Values estimated by a neural network for materials that may not exist (not first-principles results).

VWIr6 (P-6m2), (0001) surface
functional: ML-RPBE
adsorption energy of atomic oxygen at the GGA-RPBE level: -0.52 eV

amorphous Ga38Ge25Se37
functional: ML-r²SCAN
remark: a learned potential made the glass
static k value: 15.9

Sc3Co2Ge3 (Cmcm), V(Ge)^{0}, Ge-rich
functional: ML-r²SCAN
formation energy E_f: 2.93 eV

LuMo(PO4)3 (P21/c)
functional: ML-r²SCAN
static dielectric constant: 9.2

Sc5HfSe8(100) surface (Immm)
functional: ML-r²SCAN+rVV10
electron work function: 3.66 eV

LaAl0.5Ga0.5O3/NaTaO3 on PbTiO3(001)
functional: an ML model of a dielectric-dependent hybrid+SOC
remark: this method failed a lab check
valence band offset ΔEv (positive if lower in the second layer): 0.27 eV

amorphous Al0.53Sc0.26La0.21O0.913N0.391
functional: ML-r²SCAN
remark: a learned potential made the glass
energy of formation per atom: -2.73 eV per atom

GaB (Pnma)
functional: ML-r²SCAN, quasi-harmonic to first order
mean linear thermal expansion coefficient at 300 K from r2SCAN: 12.9 10⁻⁶/K

CaCdTe2 (R3m), Cd and Ca on each other's sites, charge: 0
functional: ML-r²SCAN+rVV10
energy cost of swapping two nearby atoms: 0.00 eV

HgAl2GeN4 (I-4)
functional: ML-r²SCAN
modulus of rigidity (G): 96 GPa

Mn3V6RhW13N (P3)
functional: ML-r²SCAN
modulus of rigidity (G): 123 GPa

H5AuO2Se (P4/mmm)
functional: ML-r²SCAN
mh*: 0.64 m₀

amorphous Hf66Sc25Al9 oxynitride with 50% N
functional: ML-r²SCAN+rVV10
remark: a learned potential made the glass
ΔE_form: -2.68 eV per atom

Ca2Nb4Sn3C3 (Imm2)
functional: ML-r²SCAN
electrical resistivity at 300 K: 51 μΩ cm

Rh(001) in contact with MgGa2O4(001)
functional: ML-r²SCAN+rVV10 with HSE06 band edges
electron barrier height: 1.86 eV

Lu2UO6 (C2/c)
functional: ML-r²SCAN+rVV10
remark: without LO-TO splitting
highest Γ-point phonon frequency: 746 cm⁻¹

La2In7(0001) surface (P-31m)
functional: ML-GGA-PBEsol
electron work function: 3.82 eV

NiScON (P4/mmm), (103) surface, from the bulk band edges
functional: ML-HSE
ionization potential: 4.25 eV

Si3N4 (Fd-3m), vanadium dopant on a N site
functional: ML-r²SCAN with HSE06 band edges
remark: further charges may be stable
(+/0) charge transition level above the VBM: 2.96 eV

amorphous SiO2/HfO2 with a mixed-oxide dipole layer (75% Ti, 25% Sr)
functional: ML-r²SCAN
remark: a learned potential made the glass; this method failed a lab check; the HfO2 is largely crystalline
ΔVt: -0.395 V

PdP2 (Pa-3), P and Pd on each other's sites, charge: 0
functional: ML-r²SCAN
energy cost of swapping two nearby atoms: 3.16 eV

Ti4InAsN2(001) surface (Cm)
functional: ML-r²SCAN
E_surf: 1.31 J/m²

MgBeSe2 (I-42d)
functional: ML-r²SCAN+rVV10
lattice contribution to the thermal conductivity at 300 K (directional average, single isotope per element, r2SCAN + BTE): 21.7 W m-1 K-1

CaMnSi2(10-14) surface (R-3m)
functional: ML-r²SCAN
electron work function: 3.73 eV